Calculated results with some random noise added

F on O's site next to a vacancy of O in theta-Al2O3 (C2/m) was studied in approximate HSE06 hybrid DFT (remark: at or just beyond a band edge in HSE06), where its double acceptor level (-/2-) above Ev equals 7.1 eV.
Within approximate HSE06 hybrid DFT, a pair made of Zn at a substitutional site and the Cr interstitial in Si is found to have a pairing energy (> 0 is attractive) for Zn_Si′ + Crᵢ• -> (Zn_Si-Crᵢ)× of 1.78 eV.
Within approximate HSE06 hybrid DFT, C on O's site next to interstitial H in bixbyite In2O3 (Ia-3) (remark: C_O–H_i(+7) may not be converged; C_O(+6) may not be converged) is found to have a pairing energy (> 0 is attractive) for C_O•••••• + Hᵢ• -> (C_O-Hᵢ)••••••• of -1.37 eV.
Within approximate HSE06 hybrid DFT, a Cu-on-Zn substitution in ZnO (remark: at or just beyond a band edge in HSE06) is found to have an acceptor level (0/-) above Ev of 3.46 eV.
A pair made of an Al-on-Ge substitution and an Al-on-Ge substitution in argutite (GeO₂) was studied in approximate HSE06 hybrid DFT, where its pairing energy (> 0 is attractive) for Fermi energy at the conduction band edge equals -0.72 eV.
A pair made of S at a substitutional site and Si at a substitutional site in cubic diamond (C) was studied in approximate HSE06 hybrid DFT, where its pairing energy (> 0 is attractive) for S_C× + Si_C× -> (S_C-Si_C)× equals 0.08 eV.
Clᵢ diffusion in Si₂N₂O (Cmc2₁, orthorhombic) (orthorhombic, charge state +1) was studied in approximate r2SCAN meta-GGA, where its migration energy barrier along the [0 0 1] direction equals 1 eV.
A pair made of a C-on-N substitution and a P-on-Si substitution in beta-Si₃N₄ was studied in approximate HSE06 hybrid DFT, where its pairing energy (> 0 is attractive) for C_N× + P_Si• -> (C_N-P_Si)• equals 0.06 eV.
Co migration by the interstitial mechanism in BN (F-43m) (zinc-blende, charge +1, unpaired electrons: 2) was studied in approximate r2SCAN meta-GGA, where its Em (3D) equals 1.75 eV.
Within approximate HSE06 hybrid DFT, a pair made of a La-on-Hf substitution and a Mg-on-Hf substitution in monoclinic HfO₂ (P2₁/c, monoclinic) is found to have a pairing energy (> 0 is attractive) for Fermi energy at the conduction band edge of 0.05 eV.
Si on Hf's site next to a vacancy of Zr in HfZrO4 (Pc) (an ordered alloy) was studied in approximate HSE06 hybrid DFT (remark: Si_Hf–v_Zr(-4) may not be converged; Si_Hf–v_Zr can rearrange into a lower defect; v_Zr can rearrange into a lower defect), where its pairing energy (> 0 is attractive) for Si_Hf× + V_Zr′′′′ -> (Si_Hf-V_Zr)′′′′ equals 1.9 eV.
Within approximate HSE06 hybrid DFT, Mg on Si's site next to a vacancy of Si in 4H-SiC (P63mc) (remark: Mg_Si–v_Si(-1) can rearrange into a lower defect; the host may rearrange around Mg_Si–v_Si(-1); Mg_Si–v_Si(-2) can rearrange into a lower defect; Mg_Si–v_Si can rearrange into a lower defect) is found to have a double acceptor level (-/2-) above Ev of 1.49 eV.
A pair made of an Al-on-Zn substitution and a N-on-Se substitution in ZnSe was studied in approximate HSE06 hybrid DFT, where its pairing energy (> 0 is attractive) for Fermi energy at the conduction band edge equals 1.34 eV.
A pair made of a La-on-Ca substitution and an O-on-F substitution in CaF₂ (Fm-3m, cubic) was studied in approximate HSE06 hybrid DFT, where its donor level (+/0) above Ev equals 3.06 eV.
A pair made of an Al-on-Zn substitution and a S monovacancy in cubic ZnS was studied in approximate HSE06 hybrid DFT, where its transition level (3+/+) above Ev equals 1.15 eV.
A pair made of an O-on-N substitution and a Sc-on-Al substitution in AlN was studied in approximate HSE06 hybrid DFT, where its pairing energy (> 0 is attractive) for O_N× + Sc_Al× -> (O_N-Sc_Al)× equals 1.1 eV.